Table 1. Selected properties of Rb₄Cd₃CuCl₁₂. ML-estimated second-order elastic constant C33: 31.1 GPa

HoNi₀.₅Fe₄.₅Al₇ features an ML-estimated elastic stiffness c_33 of 236 gigapascals.

For F₂, the room-temperature ML-estimated C33 is 9.8 GPa.